None of the values below was calculated or measured; each is a machine-learned estimate of what the named method would yield. Some random noise has been added.

This section concerns CaGe (CrB type) on Ge(110) with an interstitial sulfur atom at the interface (remark: an idealized interface), whose segregation energy (best interface site versus semiconductor bulk, negative values favour pile-up) in estimated DFT (r2SCAN) is about -2.7 eV.
Based on estimated DFT (r2SCAN), the bulk-to-interface transfer energy (dopant energy at the best interface site minus that in the semiconductor) for the ErAs/Ge(110) heterointerface hosting a single gold interstitial (remark: an idealized interface) is estimated at about -3.1 eV.
The estimated DFT (r2SCAN) value of the interfacial segregation energy for the a-Ti0.8Si0.2O2/SiGe(100) interface with sulfur occupying one Si site (remark: an idealized interface; a learned potential made the glass) is -1.3 eV.
Our estimated DFT (r2SCAN) estimate of the segregation energy per atom (most stable interface position minus a position inside the semiconductor) for arsenic on a host lattice site at the interface that SiGe(100) forms with ScSi (remark: an idealized interface) is -1.99 eV.
Evaluating the solute segregation energy (energy with the dopant at its preferred interface site less that with it in the semiconductor) for one zinc atom in place of a host Si atom at the interface between Nb and Si(100) (remark: an idealized interface) with estimated DFT (r2SCAN) gives -2.0 eV.
Result for an interstitial titanium atom at the Si(110) face beneath a layer of Ni3Ge (remark: an idealized interface), estimated DFT (r2SCAN) level, best-site segregation energy (interface minus semiconductor interior): -1.81 eV.
Note that the estimated DFT (r2SCAN) segregation energy per dopant atom for Nb3Pt on Si(100) with interstitial iron at the interface (remark: an idealized interface) is -2.33 eV.
The segregation energy (final minus initial energy as the dopant leaves the semiconductor interior for the best interface site) that estimated DFT (r2SCAN) assigns to tin on a host lattice site in the interfacial region of Mo3Ga/Si(111) (remark: an idealized interface) is -0.3 eV.
In estimated DFT (r2SCAN), the segregation energy associated with an interface between NiGa and SiGe(110) containing aluminum on a host lattice site (remark: an idealized interface) is -0.81 eV.
Turning to a single selenium atom replacing Ge at the interface of Ge(100) with an overlayer of MoNi4 (relaxed from COD 1523776) (remark: an idealized interface), the estimated DFT (r2SCAN) interface segregation energy (referenced to the dopant inside the semiconductor, negative if the best interface site attracts it) amounts to about -2.2 eV.
For the N_i defect located at the Si(100)/TiGa3 boundary (remark: an idealized interface), the interfacial dopant segregation energy at the estimated DFT (r2SCAN) level of theory is -1.7 eV.
Using estimated DFT (r2SCAN), we find that the segregation energy (final minus initial energy as the dopant leaves the semiconductor interior for the best interface site) for an interstitial scandium atom at the Li/Si(111) interface (remark: an idealized interface) is -0.74 eV.
The short answer is that the estimated DFT (r2SCAN) best-site segregation energy for the boron interstitial at the boundary between Ge(111) and a film of Lu3Si5 (AlB2 type with ordered vacancies) (remark: an idealized interface) is -3.68 eV.
For an interface between ZrAg and Si(100) containing substitutional magnesium (remark: an idealized interface), the estimated DFT (r2SCAN) segregation energy is -3.6 eV.
In this work, the segregation energy (energy change on moving the dopant from inside the semiconductor to its most stable interface site) for the As_Si substitutional defect at the interface between Mo3Ge and Si(100) (remark: an idealized interface) at the estimated DFT (r2SCAN) level is about -0.96 eV.
Note on interstitial carbon at the plane of contact between Pt2Ga3 and Si(111) (remark: an idealized interface): interfacial segregation energy (energy at the preferred interface site, taking the semiconductor interior as zero) with estimated DFT (r2SCAN) is -0.9 eV.
Density functional theory with estimated DFT (r2SCAN) puts the interface segregation energy (referenced to the dopant inside the semiconductor, negative if the best interface site attracts it) for substitutional sulfur on the Si site at the interface of Si(110) with an overlayer of Al (remark: an idealized interface) at -2.6 eV.
With exchange and correlation described by estimated DFT (r2SCAN), the segregation energy (final minus initial energy as the dopant leaves the semiconductor interior for the best interface site) for the Eu/Ge(100) interface with substitutional sulfur on the Ge site (remark: an idealized interface) is -5.2 eV.
